formula	symmetry	theory	percentage of solar radiation absorbed by an opaque slab [%]
Al3RhGa2InSi2	Amm2	ML-r²SCAN	37.1
AlNb7Ta21Ge21N14	P3m1	ML-r²SCAN	42.7
Ti5InAu2	I4/mmm	ML-r²SCAN	42.1
Al3PdSr	Cmcm	ML-r²SCAN	37.7